ordered HfSi$_{2}$AgTe$_{3.5}$Se$_{1.5}$ [P-1, No. 2] / ML-r2SCAN / r²SCAN bandgap excluding SOC: 0.98 eV
Sn$_{5}$BF$_{13}$ [P2$_{1}$/c, No. 14] / ML-r2SCAN / r²SCAN bandgap excluding SOC: 4.36 eV
Te$_{2}$Rb$_{3}$CuSb$_{2}$ [R-3m, No. 166] / ML-r2SCAN / r²SCAN bandgap excluding SOC: 1.32 eV
Cs$_{2}$ThAs$_{2}$O$_{8}$ [I4$_{1}$/amd, No. 141] / ML-r2SCAN / r²SCAN bandgap excluding SOC: 4.53 eV
SrBa$_{2}$Te$_{3}$ [Immm, No. 71] / ML-r2SCAN / r²SCAN bandgap excluding SOC: 2.03 eV
Ga$_{3}$TlNa$_{2}$F$_{12}$ [R-3m, No. 166] / ML-r2SCAN / r²SCAN bandgap excluding SOC: 5.35 eV
In$_{3}$Zn$_{3}$Mg$_{3}$K$_{4}$Cl$_{19}$ [Cmcm, No. 63] / ML-r2SCAN / r²SCAN bandgap excluding SOC: 3.82 eV
BiYTe$_{3}$ [P2$_{1}$/m, No. 11] / ML-r2SCAN / r²SCAN bandgap excluding SOC: 1.29 eV
SrSiCl$_{2}$O$_{8}$ [P4/nbm, No. 125] / ML-r2SCAN / r²SCAN bandgap excluding SOC: 5.84 eV
SbBr$_{2}$ [Pbcn, No. 60] / ML-r2SCAN / r²SCAN bandgap excluding SOC: 1.77 eV
Ti$_{3}$Mg$_{2}$O$_{8}$ [P6$_{3}$mc, No. 186] / ML-r2SCAN / r²SCAN bandgap excluding SOC: 3.13 eV
C3H5CdNO2S [P-1] / ML-r2SCAN / r²SCAN bandgap excluding SOC: 3.82 eV
ordered LiIn$_{0.5}$Ga$_{0.5}$Te$_{2}$ [I-4, No. 82] / ML-r2SCAN / r²SCAN bandgap excluding SOC: 1.96 eV
B$_{32}$H$_{36}$Cl$_{2}$N$_{4}$O$_{4}$Ni [P-1, No. 2] / ML-r2SCAN / r²SCAN bandgap excluding SOC: 2.16 eV
ordered Cs$_{0.5}$Rb$_{0.5}$GeAs [P3m1, No. 156] / ML-r2SCAN / r²SCAN bandgap excluding SOC: 0.63 eV
CuSbS [Pnma, No. 62] / ML-r2SCAN / r²SCAN bandgap excluding SOC: 0.17 eV